Rough figures, taken from calculations and perturbed at random.

Result for cubic PbTe(100) on top of rhombohedral YOF(0001), approximate r²SCAN+rVV10 with HSE06 band edges level, conduction band offset E_c(PbTe) − E_c(YOF): about -3.53 eV.
Evaluating the conduction band offset E_c(Bi2O2Se) − E_c(Ca2GeO4) for tetragonal Bi2O2Se(112) on top of olivine-type Ca2GeO4(100) with approximate r²SCAN+rVV10 with HSE06 band edges gives -2.5 eV.
In this work, the conduction band offset E_c(SiO2) − E_c(Ag2O) for trigonal SiO2(01-11) on top of cubic Ag2O(110) at the approximate r²SCAN+rVV10 with HSE06 band edges level is 3.78 eV.
Within the approximate r²SCAN+rVV10 with HSE06 band edges approximation, the conduction band offset E_c(CaO2H2) − E_c(NaF) for P-3m1 CaO2H2(0001) on Fm-3m NaF(100) takes the value about -0.90 eV.
Note on trigonal La2O3(0001) on top of TiSi2-type RuAl2(001): conduction band offset E_c(La2O3) − E_c(RuAl2) with approximate r²SCAN+rVV10 with HSE06 band edges is 0.9 eV.
For a system consisting of perovskite YCrO3(100) on top of antifluorite K2S(110), the approximate r²SCAN+rVV10 with HSE06 band edges conduction band offset E_c(YCrO3) − E_c(K2S) is 0.78 eV.
